Estimates for ideal, clean interfaces

Crystal	Functional	Remark	Work of separation [J/m²]
Sc₂C(101̄0) with a TiN(100) overlayer	surrogate r2SCAN+rVV10	-	1.58
Sr₂Si(100) with a BeO(0001)A overlayer	surrogate r2SCAN+rVV10	-	1.29
Cu(001) on Si3N4(10−10) (β-silicon nitride structure)	surrogate r2SCAN+rVV10	this method failed its lab check	1.96
CrB(021) with an YSi(010) overlayer	surrogate r2SCAN+rVV10	-	3.32
In₂Ge₂O₇(010) with a SbI₃(0001) overlayer	surrogate r2SCAN+rVV10	-	0.39
NbGe₂(101̄0) with a Ni₃B(001) overlayer	surrogate r2SCAN+rVV10	-	4.2
LaMg₃(110) with a ScRh₃(100) overlayer	surrogate r2SCAN+rVV10	-	3.9
ZrMo₂O₈(001) with a Pd₃Sn(100) overlayer	surrogate r2SCAN+rVV10	this method failed a lab check: work of separation	0.95
Ru(101̄0) with a Cr₃C₂(101) overlayer	surrogate r2SCAN+rVV10	-	5.68
Y(0001) on Pt-ended PtCoO2(0001) (delafossite structure)	surrogate r2SCAN+rVV10	this method has passed no lab check, and failed one on pairs that react	5.92
Fm-3m Co2FeAl(111) on F-43m BeS(110)	surrogate r2SCAN+rVV10	this method failed a lab check: work of separation	1.32
Sr₃GaN₃(0001) with a Cu(100) overlayer	surrogate r2SCAN+rVV10	this method failed a lab check: work of separation	1.5
Ag(111) on TiC(110) (rock salt structure)	surrogate r2SCAN+rVV10	this method has passed no lab check, and failed one on pairs that react	2.46
Pt(111) on Al-ended Ti2AlC(0001) (211 MAX structure)	surrogate r2SCAN+rVV10	this method has passed no lab check, and failed one on pairs that react	4.92
Fd-3m PrMg2(100) on Fd-3m YNi2(111)	surrogate r2SCAN+rVV10	-	2.57
La₂O₂S(0001) with a LaMg₂(111) overlayer	surrogate r2SCAN+rVV10	this method failed a lab check: work of separation	0.92